ML-r²SCAN+rVV10 with HSE06 band edges gives Au2O3(010) (Fdd2) on top of Si(110) (Fd-3m), fit 2 a valence band step from Si to Au2O3 of -1.13 eV.
ML-r²SCAN+rVV10 with HSE06 band edges gives CsF(100) (Fm-3m) on top of Zn2SnO4(011) (Imma) [spinel (111)], fit 4 a valence band step from Zn2SnO4 to CsF of -1.58 eV.
ML-r²SCAN+rVV10 with HSE06 band edges gives Pmn21 Cu2MgSiS4(010) on P63mc PbI2(0001) [4H polytype] a valence band step from PbI2 to Cu2MgSiS4 of 0.68 eV.
ML-r²SCAN+rVV10 with HSE06 band edges gives KH(100) (Fm-3m) on top of AgInO2(01-12) (R-3m) a valence band step from AgInO2 to KH of -0.61 eV.
ML-r²SCAN+rVV10 with HSE06 band edges gives LaScO3(001) (Pnma) on top of ZnIn2Se4(001) (I-4), fit 2 a valence band step from ZnIn2Se4 to LaScO3 of -1.68 eV.
ML-r²SCAN+rVV10 with HSE06 band edges gives AlSb(110) (F-43m) on top of SrN2O6(110) (Pa-3) a valence band step from SrN2O6 to AlSb of 4.89 eV.
ML-r²SCAN+rVV10 with HSE06 band edges gives BiOCl(001) (P4/nmm) on top of SrMg2As2(0001) (P-3m1) a valence band step from SrMg2As2 to BiOCl of -3.79 eV.
ML-r²SCAN+rVV10 with HSE06 band edges gives P-3m1 MgBe2N2(10-11) on F-43m InP(110) a valence band step from InP to MgBe2N2 of -0.04 eV.
ML-r²SCAN+rVV10 with HSE06 band edges gives InGaAs2(112) (P-4m2) [zincblende (110)] on top of CO2(01-11) (P3_221), fit 3 a valence band step from CO2 to InGaAs2 of 4.62 eV.
ML-r²SCAN+rVV10 with HSE06 band edges gives Ba2SnO4(001) (I4/mmm) on top of BN(110) (F-43m) a valence band step from BN to Ba2SnO4 of 0.22 eV.
ML-r²SCAN+rVV10 with HSE06 band edges gives ThS2(100) (Pnma) on top of BaMgF4(010) (Cmc2_1) a valence band step from BaMgF4 to ThS2 of 4.21 eV.
ML-r²SCAN+rVV10 with HSE06 band edges predicts that SnSe(010) (Cmcm) on top of AgIn5Se8(001) (P-42m) has a valence band step from AgIn5Se8 to SnSe of 1.33 eV.
ML-r²SCAN+rVV10 with HSE06 band edges gives F-43m AlP(110) on Fdd2 Sr3As4(010) a valence band step from Sr3As4 to AlP of -1.04 eV.
ML-r²SCAN+rVV10 with HSE06 band edges predicts that P-3m1 Pr2O3(0001) on Pm-3m Mg3NF3(100) (remark: 4f levels left out) has a valence band step from Mg3NF3 to Pr2O3 of -0.75 eV.
ML-r²SCAN+rVV10 with HSE06 band edges gives CaI2(0001) (P-3m1) on top of BP(110) (F-43m) a valence band step from BP to CaI2 of -0.93 eV.
ML-r²SCAN+rVV10 with HSE06 band edges gives Mg3Sb2(0001) (P-3m1) on top of ThS2(100) (Pnma) a valence band step from ThS2 to Mg3Sb2 of 1.83 eV.
ML-r²SCAN+rVV10 with HSE06 band edges predicts that CuGaS2(101) (I-42d) on top of SnO2(100) (P4_2/mnm), fit 4 has a valence band step from SnO2 to CuGaS2 of 2.70 eV.
ML-r²SCAN+rVV10 with HSE06 band edges predicts that CrI3(0001) (R-3) on top of BaMgF4(010) (Cmc2_1), fit 2 has a valence band step from BaMgF4 to CrI3 of 3.96 eV.
ML-r²SCAN+rVV10 with HSE06 band edges predicts that SrHfO3(010) (Pnma) on top of AlGaAs2(100) (P-4m2) [zincblende (110)] has a valence band step from AlGaAs2 to SrHfO3 of -3.20 eV.
ML-r²SCAN+rVV10 with HSE06 band edges gives CaS(100) (Fm-3m) on top of MgF2(101) (P4_2/mnm) a valence band step from MgF2 to CaS of 4.83 eV.
ML-r²SCAN+rVV10 with HSE06 band edges predicts that YPtSb(110) (F-43m) on top of SrH2(100) (Pnma) has a valence band step from SrH2 to YPtSb of 2.86 eV.
ML-r²SCAN+rVV10 with HSE06 band edges gives CsF(110) (Fm-3m) on top of GaN(110) (F-43m) a valence band step from GaN to CsF of -2.96 eV.
ML-r²SCAN+rVV10 with HSE06 band edges gives I41/amd BaCu2O2(001) on I4mm Pb2ZrTiO6(110) [perovskite (100)] a valence band step from Pb2ZrTiO6 to BaCu2O2 of 0.51 eV.
ML-r²SCAN+rVV10 with HSE06 band edges predicts that CaCN2(01-12) (R-3m) on top of Ga2AsP(001) (P-4m2) [zincblende (100)] has a valence band step from Ga2AsP to CaCN2 of -2.21 eV.